# Neural-network predictions (not first-principles results)

With ML-r2SCAN+rVV10, we obtain for two-layer CaHI (remark: this method failed a lab check) a work of separation of 0.229 J/m².
With ML-r2SCAN+rVV10, we obtain for two-layer Zr3Se2 (remark: this method failed a lab check) a work of separation of 0.451 J/m².
With ML-r2SCAN+rVV10, we obtain for bilayer SnBi2Se4 (remark: this method failed a lab check) a work of separation of 0.297 J/m².
Calculations on two-layer SnSeS with ML-r2SCAN+rVV10 (remark: this method failed a lab check) yield a work of separation of 0.250 J/m².
With ML-r2SCAN+rVV10, we obtain for two-layer TaTe4Cl (remark: this method failed a lab check) a work of separation of 0.308 J/m².
With ML-r2SCAN+rVV10, we obtain for bilayer Mg3Ge2O5(OH)4 (space group 185) (remark: this method failed a lab check) a work of separation of 0.348 J/m².
Calculations on two-layer In2Te5 with ML-r2SCAN+rVV10 (remark: this method failed a lab check) yield a work of separation of 0.283 J/m².
Calculations on two-layer CaMgP2Se6 with ML-r2SCAN+rVV10 (remark: this method failed a lab check) yield a work of separation of 0.222 J/m².
With ML-r2SCAN+rVV10, we obtain for two-layer Mn2Bi2Te5 (remark: this method failed a lab check) a work of separation of 0.321 J/m².
Calculations on bilayer GeTeSe with ML-r2SCAN+rVV10 (remark: this method failed a lab check) yield a work of separation of 0.286 J/m².
Calculations on two-layer NaCl(H2O)2 with ML-r2SCAN+rVV10 (remark: this method failed a lab check) yield a work of separation of 0.443 J/m².
Calculations on two-layer Nb2SiTe4 with ML-r2SCAN+rVV10 (remark: this method failed a lab check) yield a work of separation of 0.327 J/m².
With ML-r2SCAN+rVV10, we obtain for two-layer ThNBr (remark: this method failed a lab check) a work of separation of 0.368 J/m².
Calculations on two-layer VSnTe3 with ML-r2SCAN+rVV10 (remark: this method failed a lab check) yield a work of separation of 0.318 J/m².
With ML-r2SCAN+rVV10, we obtain for bilayer As2S3 (remark: this method failed a lab check) a work of separation of 0.261 J/m².
With ML-r2SCAN+rVV10, we obtain for two-layer TiSiTe (remark: this method failed a lab check) a work of separation of 0.459 J/m².
Calculations on bilayer Zn2In2Se5 with ML-r2SCAN+rVV10 (remark: this method failed a lab check) yield a work of separation of 0.379 J/m².
Calculations on bilayer HfNBr with ML-r2SCAN+rVV10 (remark: this method failed a lab check) yield a work of separation of 0.254 J/m².
With ML-r2SCAN+rVV10, we obtain for bilayer SbS3 (remark: this method failed a lab check) a work of separation of 0.279 J/m².
Calculations on two-layer AgSe2I with ML-r2SCAN+rVV10 (remark: this method failed a lab check) yield a work of separation of 0.280 J/m².
Calculations on two-layer CrS2 with ML-r2SCAN+rVV10 (remark: this method failed a lab check) yield a work of separation of 0.387 J/m².
Calculations on two-layer Fe3Cd4 with ML-r2SCAN+rVV10 (remark: this method failed a lab check) yield a work of separation of 0.413 J/m².
With ML-r2SCAN+rVV10, we obtain for two-layer TaRh2Te2 (remark: this method failed a lab check) a work of separation of 0.384 J/m².
Calculations on two-layer Ca3Cu2O4I2 with ML-r2SCAN+rVV10 (remark: this method failed a lab check) yield a work of separation of 0.284 J/m².